# Machine-learning estimates for real and hypothetical materials

formula & theory & remark & work of separation [J/m²] \\
\hline
Pm-3m SrTiO3(110) on P-1 HfZrO4(110) [baddeleyite (110)], fit 4 & ML-r2SCAN+rVV10 & this method failed a lab check & 1.69 \\
Ia-3 In2O3(110) on P4/nmm AgLaOS(001) & ML-r2SCAN+rVV10 & this method failed a lab check & 1.41 \\
Pnma MoO3(100) on Fd-3m Si(100), fit 4 & ML-r2SCAN+rVV10 & this method failed a lab check & 1.93 \\
HfW2(100)/VN(100) & ML-r2SCAN+rVV10 & this method failed a lab check & 3.77 \\
monoclinic MoTe2(001)/Li3Sb(111) & ML-r2SCAN+rVV10 & this method failed a lab check & 0.56 \\
V2GaC(0001)/cubic ZnS(100) & ML-r2SCAN+rVV10 & this method failed a lab check & 3.00 \\
Mo3Te4(10-11)/Sn2S3(001) & ML-r2SCAN+rVV10 & this method failed a lab check & 0.29 \\
P-3m1 Co2AlSi2(11-20) on C2/m As2Te3(001) & ML-r2SCAN+rVV10 & this method failed a lab check & 1.23 \\
V2C(010)/tetragonal YSi2(103) & ML-r2SCAN+rVV10 & this method failed a lab check & 3.48 \\
ZnSnP2(110)/AgAlTe2(110) & ML-r2SCAN+rVV10 & this method failed a lab check & 1.07 \\
Ibam SiSe2(110) on P-3m1 Ba5Nb4O15(0001) & ML-r2SCAN+rVV10 & this method failed a lab check & 0.26 \\
RbLuSe2(10-14)/rhombohedral MoS2(0001) & ML-r2SCAN+rVV10 & this method failed a lab check & 0.32 \\